compound, space group, method, result
Cs6GaSb3, "P2_1/m, monoclinic", ML-DD-RSH-CAM with spin-orbit coupling, predicted energy band gap 1.39 eV
Mn2Pd3O8, "C2/m, monoclinic", ML-r2SCAN+U, compression modulus 135 GPa
Ca2Al4Zn3Ag7, "P4/mmm, tetragonal", ML-r2SCAN, Drude plasma frequency calculated with r2SCAN 5.88 eV
CoCd3, "I4/mmm, tetragonal", ML-r2SCAN, orientation-averaged linear expansion coefficient α(300 K) 20.4 10⁻⁶/K